Estimates for ideal, clean interfaces

surrogate r2SCAN+rVV10 predicts that Pmna PdP2O6(010) on P4/nmm PrOI(001) has an interface separation energy of 0.2 J/m2.

surrogate r2SCAN+rVV10 gives a VP(10-10) [P63/mmc]/Y2C(0001) [R-3m] junction an interface separation energy of 2.7 J/m2.

surrogate r2SCAN+rVV10 predicts that P63/mmc Be(10-10) on I4/m Nb5Se4(100) has an interface separation energy of 1 J/m2.

surrogate r2SCAN+rVV10 gives Zr(0001) on HfGeO4(001) (scheelite structure) (remark: this method failed a lab check: a work of adhesion's change between two substrates) a work of interfacial separation per unit area of 3.9 J/m2.

surrogate r2SCAN+rVV10 predicts that a CuS2(100) [Pa-3]/SrHg(110) [Pm-3m] junction has an interface separation energy of 1.9 J/m2.

surrogate r2SCAN+rVV10 gives I4/mmm Sr2TiO4(001) on Fm-3m KH(110) an interface separation energy of 0.5 J/m2.

surrogate r2SCAN+rVV10 predicts that Pm-3n V3Ge(111) on Pm-3m LiTl(100) has an interface separation energy of 2.3 J/m2.

surrogate r2SCAN+rVV10 predicts that a Zr5Si3(0001) [P63/mcm]/TaAs2(20-1) [C2/m] junction has an interface separation energy of 2.8 J/m2.

surrogate r2SCAN+rVV10 predicts that a Nb(111) [Im-3m]/Au(111) [Fm-3m] junction has an interface separation energy of 3.8 J/m2.

surrogate r2SCAN+rVV10 predicts that Im-3m K(110) on Fd-3m Si(111) (remark: this method failed a lab check: work of separation) has an interface separation energy of 1.3 J/m2.

surrogate r2SCAN+rVV10 predicts that a LaBi(100) [Fm-3m]/Ge(111) [Fd-3m] junction (remark: this method failed a lab check: work of separation) has an interface separation energy of 1.3 J/m2.

surrogate r2SCAN+rVV10 predicts that P-3m1 TiSe2(0001) on Fdd2 Ag2O3(010) (remark: this method failed a lab check: work of separation) has an interface separation energy of 0.8 J/m2.